Approximate values from a learned model for materials that may not exist.

At the ML-r2SCAN+rVV10 with HSE06 band edges level, cubic CeO2(111)/cubic GaP(111)A, lattice match 2 shows a valence offset (film less substrate) of -2.3 eV.

According to ML-r2SCAN+rVV10 with HSE06 band edges, R-3m Cs2O(10-14) on I41/amd TaBO4(100) has a valence offset (film less substrate) of 2.9 eV.

At the ML-r2SCAN+rVV10 with HSE06 band edges level, rhombohedral Bi2Te2Se(0001)/cubic CsPbCl3(100) shows a valence offset (film less substrate) of -0.5 eV.

At the ML-r2SCAN+rVV10 with HSE06 band edges level, monoclinic InTaO4(010)/cubic CdSe(110) shows a valence offset (film less substrate) of -1.8 eV.